Crystal	Symmetry	Method	ΔH<sub>f</sub> [eV/atom]
BaSr<sub>3</sub>ZrO<sub>6</sub>	R-3c, rhombohedral	ML-r2SCAN	-3.2